CrBiBa2S5 in No. 62 / ML-r2SCAN+rVV10 and HSE06 / total infrared intensity 3741 km/mol
MnInLa2O6 in No. 2 / ML-r2SCAN+U and HSE06 / total infrared intensity 9196 km/mol
Ga2CuO4 in No. 141 / ML-r2SCAN and HSE06 / total infrared intensity 4603 km/mol
RbGdW2O8 in C2/m / ML-r²SCAN / total infrared intensity 10841 km/mol
HgMg2SiS4 in No. 31 / ML-r²SCAN / total infrared intensity 3257 km/mol
YSc(PO4)2 in I-4m2 / ML-r²SCAN / total infrared intensity 10940 km/mol
FrH2AsO4 in No. 43 / ML-r2SCAN and HSE06 / total infrared intensity 9483 km/mol
Ag2Ga2SeS3 in C2 / ML-r²SCAN / total infrared intensity 2010 km/mol
TlAl(VO4)(OH) in P-1 / ML-r²SCAN / total infrared intensity 8595 km/mol
Hg2BaF6 in No. 162 / ML-r²SCAN / total infrared intensity 1845 km/mol
GeTeS4 in No. 194 / ML-r2SCAN+U+rVV10 and HSE06 / total infrared intensity 4262 km/mol
KNO3 in No. 38 / ML-r²SCAN / total infrared intensity 2018 km/mol